formula	theory	remark	Schottky barrier to the conduction band [eV]
Er5Si3/Si (110) contact	ML-r2SCAN with HSE06 band edges	this method failed a lab check; 4f levels left out	0.36
YPd3/c-BN (110) contact	ML-r2SCAN with HSE06 band edges	this method failed a lab check	2.48
Pt7Cu/ZnO (10-10) contact	ML-r2SCAN with HSE06 band edges	this method failed a lab check	0.55
V2C on AlGaN2(000-1)	ML-r2SCAN with HSE06 band edges	this method failed a lab check	1.55
YSb/InAlP2 (001) contact	ML-r2SCAN with HSE06 band edges	this method failed a lab check	1.06
Cu2Sb on ZnTe(001)	ML-r2SCAN with HSE06 band edges	this method failed a lab check	1.28
ScZn/Ge (111) contact	ML-r2SCAN with HSE06 band edges	this method failed a lab check	0.34
ZrC/SiGe (110) contact	ML-r2SCAN with HSE06 band edges	this method failed a lab check	0.64
Hf3Ge2/H-terminated diamond (110) contact	ML-r2SCAN with HSE06 band edges	this method failed a lab check	4.91
NbNi3/Ge (110) contact	ML-r2SCAN with HSE06 band edges	this method failed a lab check	0.51
AuSb2 on AlGaN2(0001)	ML-r2SCAN with HSE06 band edges	this method failed a lab check	1.44
LaRh2/BeTe (001) contact	ML-r2SCAN with HSE06 band edges	this method failed a lab check	1.48
PdPb2 on Si(001)	ML-r2SCAN with HSE06 band edges	this method failed a lab check	0.64
YRh5/AlGaN2 (000-1) contact	ML-r2SCAN with HSE06 band edges	this method failed a lab check	1.69
Au3Cu/Si (111) contact, with Cl segregated at the interface	ML-r2SCAN with HSE06 band edges	this method failed a lab check	0.62
AuSn/diamond (001) contact	ML-r2SCAN with HSE06 band edges	this method failed a lab check	4.53
VB2/Ge (001) contact	ML-r2SCAN with HSE06 band edges	this method failed a lab check	0.60
Ti2Ga3/Si (110) contact, with Pd segregated at the interface	ML-r2SCAN with HSE06 band edges	this method failed a lab check	0.51
CuGa2/GaN (0001) contact	ML-r2SCAN with HSE06 band edges	this method failed a lab check	1.19
NiB/O-terminated diamond (001) contact	ML-r2SCAN with HSE06 band edges	this method failed a lab check	3.11
LaH2/c-BN (001) contact	ML-r2SCAN with HSE06 band edges	this method failed a lab check	3.20
Pt2Ge on SiGe(001)	ML-r2SCAN with HSE06 band edges	this method failed a lab check	0.83
Ta3Sn/Si (111) contact, with Mo segregated at the interface	ML-r2SCAN with HSE06 band edges	this method failed a lab check	0.41
HfAl3/InAlAs2 (001) contact	ML-r2SCAN with HSE06 band edges	this method failed a lab check	0.40